| Crystal | Theory | Remark | Ideal work of separation (W_sep) [J m-2] |
|---|---|---|---|
| B-ended TiB₂(0001)/Pd(111) interface | ML-r2SCAN+rVV10 | this method failed a lab check | 4.51 |
| InTaO₄(−111)/Tl(0001) interface | ML-r2SCAN+rVV10 | this method failed a lab check | 0.63 |
| WSi₂(001)/Ta(110) interface | ML-r2SCAN+rVV10 | this method failed a lab check | 4.68 |
| N-ended MoN(11−20)/Rh(111) interface | ML-r2SCAN+rVV10 | this method failed a lab check | 2.57 |
| BaO-ended BaZrO₃(001)/Ag(001) interface | ML-r2SCAN+rVV10 | this method failed a lab check | 0.64 |
| Al-ended Ti₂AlN(0001)/Os(0001) interface | ML-r2SCAN+rVV10 | this method failed a lab check | 4.78 |
| Ni₂Si(100)/Ca(111) interface | ML-r2SCAN+rVV10 | this method failed a lab check | 2.55 |
| AlN(11−20)/Au(001) interface | ML-r2SCAN+rVV10 | this method failed a lab check | 1.54 |
| MoB(112)/Mg(0001) interface | ML-r2SCAN+rVV10 | this method failed a lab check | 2.42 |
| BaO(110)/Sc(0001) interface | ML-r2SCAN+rVV10 | this method failed a lab check | 1.89 |
| Sn-ended Zr₂SnC(0001)/CoAl(110) interface | ML-r2SCAN+rVV10 | this method failed a lab check | 2.80 |
| Mo₂N(001)/CuZn(110) interface | ML-r2SCAN+rVV10 | this method failed a lab check | 2.77 |
| Sr-ended SrHfO₃(101)/CuAu(101) interface | ML-r2SCAN+rVV10 | this method failed a lab check | 0.97 |
| LaInO₃(100)/CuAu(101) interface | ML-r2SCAN+rVV10 | this method failed a lab check | 1.22 |
| Ag(001) on Si-ended La2SiO5(010) (X1 oxyorthosilicate structure) | ML-r2SCAN+rVV10 | this method failed a lab check | 0.67 |
| Sr-ended SrSnO₃(010)/K(110) interface | ML-r2SCAN+rVV10 | this method failed a lab check | 0.49 |
| Nb₂C(0001)/Cd(0001) interface | ML-r2SCAN+rVV10 | this method failed a lab check | 2.87 |
| YSi(010)/V(110) interface | ML-r2SCAN+rVV10 | this method failed a lab check | 2.80 |
| SrO(110)/Al₃Sc(111) interface | ML-r2SCAN+rVV10 | this method failed a lab check | 1.54 |
| quartz-structured SiO₂(0001)/Ru(0001) interface | ML-r2SCAN+rVV10 | this method failed a lab check | 0.37 |
| LaAlO₃(11−20)/Sn(100) interface | ML-r2SCAN+rVV10 | this method failed a lab check | 0.75 |
| RuO₂(101)/Fe(110) interface | ML-r2SCAN+rVV10 | this method failed a lab check | 3.64 |
| Pb(111) on Ta-ended TaB2(0001) (aluminium diboride structure) | ML-r2SCAN+rVV10 | this method failed a lab check | 2.72 |
| Ni(001) on LaB6(111) (calcium hexaboride structure) | ML-r2SCAN+rVV10 | this method failed a lab check | 3.13 |